Compound	Space group	Functional	R at λ = 633 nm [%]
Cu9LaRh4W2	I-4, #82	ML-r2SCAN	59.3
LaPd6Sr2	R-3m, #166	ML-r2SCAN	52.8
Y3Mn2Zn10Rh	Pma2	ML-r2SCAN	59.5
AgAs2LaNi	P4/nmm, #129	ML-r2SCAN	44.9
Mn2CoMg	Pmm2	ML-r2SCAN	53.5
AlP4Zr6	Cmcm, #63	ML-r2SCAN	51.6
Pd3Sn2Y	P63/mmc, #194	ML-r2SCAN	53.9
Ag2Au7HgSr4Y2	R-3m, #166	ML-r2SCAN	63.8
Al2IrTi	P4/mmm, #123	ML-r2SCAN	53.7
Zn2In3GaAu3	P-3m1	ML-r2SCAN	76.4
As3Si4SnSr2	P-4m2, #115	ML-r2SCAN	43.1
Cu2S5Sc2	C2/m, #12	ML-r²SCAN+rVV10	25.1
Ca3Cu4Ga2	C2/m, #12	ML-r2SCAN	66.4
BaPd2SiZn	Imm2, #44	ML-r2SCAN	56.9
Hf2In3Sn4Zn	P-4m2, #115	ML-r2SCAN	65.1
La4P2Se	R-3m, #166	ML-r2SCAN	21.8